compound  space group  functional  result
Hf<sub>2</sub>Ru<sub>3</sub>Fe  #212  ML-r2SCAN, quasi-harmonic to first order  mean linear thermal expansion coefficient at room temperature from r2SCAN 6.7 ppm/°C
arsenene monolayer supported on Zn(0001)  -  ML-r2SCAN+rVV10  unrelaxed W<sub>sep</sub> 0.47 J/m²